Surrogate-model predictions

Crystal & Space group & System & Functional & Remark & (2+/0) CTL above the VBM [eV] \\
\hline
monoclinic hafnium oxide & P21/c, no. 14 & Cu-Cu pair (Cu_i–Cu_i) & ML-estimated HSE06 & shallow levels aren't counted & 4.41 \\